ML estimates for materials that may not exist (not first-principles results).

* monoclinic RaB2O4 in C2/m: ML-r2SCAN+rVV10 bulk modulus 65 GPa
* InNbF6 in P-1: ML-DFT-r2SCAN hole mass 1.72 m_e
* HoAs(100)/InPO4(011) contact: ML-r2SCAN+rVV10 with HSE06 band edges (remark: this method failed a lab check; 4f levels left out) electron barrier 1.20 eV
* HfZr2Co2Zn2As4 in Pm: ML-DFT-r2SCAN predicted band gap 0.00 eV